crystal	symmetry	theory	G-modulus [GPa]
Gd$_3$Ti$_6$Cu$_7$Mo$_2$	I4mm	ML-r²SCAN	42.6
CaMg2Ga2	I4/mmm	ML-r²SCAN	29.0